Learned estimates of DFT results for real and hypothetical materials (not simulated directly).

Q: What does ML-r2SCAN+rVV10 give for orthorhombic SrCaGe(100)/orthorhombic BaZnOS(010) (remark: this method failed a lab check)?
A: The work of separation is 0.53 J m-2.